tin sesquioxide(1 0 0) in #14 by ML-r²SCAN -> ionization energy 5.65 eV
CrHfNbO$_{6}$(1 0 0) in #102 by ML-r2SCAN+rVV10 -> ionization energy 6.72 eV
lutetium hydroxide(11$\bar{2}$0) in #176 by ML-r2SCAN+rVV10 -> ionization energy 5.85 eV
SnV$_{2}$O$_{7}$(1 0 $\bar{1}$) in #15 by ML-r2SCAN+U+rVV10 -> ionization energy 8.53 eV
SnO2 in P42/mnm, (201) surface by ML-r²SCAN -> ionization energy 7.49 eV
C17H15N3 in P-1, (100) surface by ML-r2SCAN+rVV10 -> ionization energy 4.86 eV
ThV$_{2}$O$_{6}$(0 0 1) in #12 by ML-r2SCAN+U+rVV10 -> ionization energy 4.74 eV
C5H9NO2 in P212121, (100) surface by ML-r2SCAN+rVV10 -> ionization energy 5.63 eV